Throughout this document, values are a machine-learned model's estimates of what the named functional would produce, not calculations or measurements. Some random noise has been added.

Method: ML-estimated r2SCAN; property: segregation energy (minimum dopant energy over interface sites minus its energy within the semiconductor); structure: an interstitial Cu atom placed at the TaN-on-Si(111) interface (remark: an idealized interface); value: -0.94 eV.
Estimated segregation energy per atom (most stable interface position minus a position inside the semiconductor) for an extra Hf atom between lattice sites located at the Si(111)/Pt2Si (ThH2 type) boundary (remark: an idealized interface) (ML-estimated r2SCAN): -2.49 eV.
Within ML-estimated HSE06, the neutral-pair binding energy for SiGe, ordered as zinc blende (the real alloy is random) containing one Na atom in place of a host Si atom and O at a site normally held by Si as nearest neighbours comes to about 2.5 eV.
With exchange and correlation described by ML-estimated r2SCAN, the interfacial segregation energy (energy at the preferred interface site, taking the semiconductor interior as zero) for the Al_Si substitutional defect at the interface that Si(001) forms with Yb (remark: an idealized interface) is about -1.2 eV.
Q: What is the ML-estimated HSE06 defect-pair binding energy (all species neutral, positive for attraction) for a pair of adjacent defects in rutile TiO2 comprising the As-on-Ti substitution and an extra Co atom between lattice sites? A: 0.3 eV.
For a single Ga3PV defect in Si (Fd-3m) (remark: all defects neutral), we find the ML-estimated HSE06 total cluster binding energy to be about 5.6 eV.
For reference, the ML-estimated HSE06 pair binding energy for a pair of adjacent defects in hexagonal La2O3 comprising an extra Fe atom between lattice sites and a single Fe interstitial (remark: all defects neutral) is 1.2 eV.
Our ML-estimated HSE06 estimate of the pair binding strength (energy by which the neutral pair lies below its separate neutral constituents) for Cl occupying one Ge site and substitutional P side by side in germanium is 1.5 eV.
The value we adopt for the ML-estimated r2SCAN energy of segregation (dopant at the optimal interface site minus dopant in the semiconductor) of N at an interstitial site at the Si(001) face beneath a layer of NbAl3 (remark: an idealized interface) is -1.94 eV.
Evaluating the pair binding strength (energy by which the neutral pair lies below its separate neutral constituents) for an extra Hf atom between lattice sites paired with the Au interstitial at nearest-neighbour distance in GaN (P63mc) with ML-estimated HSE06 gives 1.9 eV.
At the ML-estimated HSE06 level, the pairwise binding energy for SiGe containing substitutional Pt on the Si site and the Cu_i defect as nearest neighbours (remark: all defects neutral) is about 1.9 eV.
Result for the interface between W(110) and WSi2(101) (molybdenum disilicide structure) containing F impurities at 3.7e14 cm⁻² (remark: not checked against measurements), ML-estimated r2SCAN level, work of adhesion (energy per area to part the interface into relaxed surfaces, leaving the impurity where the energy is lower): 2.1 J/m2.
Applied to the Mg_Ge substitutional defect at the boundary between Ge(111) and a film of PtSi (MnP type) (remark: an idealized interface), ML-estimated r2SCAN gives the segregation energy (energy change on moving the dopant from inside the semiconductor to its most stable interface site) as about -2.0 eV.
For interstitial Ag where Sb meets Si(110) (remark: an idealized interface), we find the ML-estimated r2SCAN best-site segregation energy to be -2.4 eV.
